# Surrogate-model predictions for real and hypothetical materials (not simulated directly)

AcLiSeS (P3m1) / ML-DFT (r2SCAN) / transverse sound velocity: 1.94 km/s
tungsten cobalt antimonide WCoSb (F4̄3m) / ML-DFT (r2SCAN) / Debye temperature from the mean phonon frequency: 351 K
titanium manganese palladium oxide TiMnPd₇O₁₉ (Immm) / ML-DFT (r2SCAN) / Debye temperature from the mean phonon frequency: 779 K
CuTeSe3 (C2/m) / ML-DFT (r2SCAN) / interband contribution to ε2 at 1.25 eV: 10.6
calcium lanthanum fluoride CaLa₂F₈ (C2/c) / ML-DFT (r2SCAN) / predicted derivative of the smallest direct gap with respect to ln V: -2.93 eV
Mn₂VSbO₆ (Pnma) / ML-r2SCAN+U / Debye temperature from the mean phonon frequency: 656 K
Mn3VCo4P2 (I4/mmm) / ML-DFT (r2SCAN) / ferromagnetic stabilization energy relative to the lowest competing magnetic order: 42 meV per magnetic atom
Ra2CrTaO6 (P63/mmc), at 300 K / ML-r2SCAN+U / specific-heat-weighted anharmonic phonon linewidth in percent of frequency: 1.52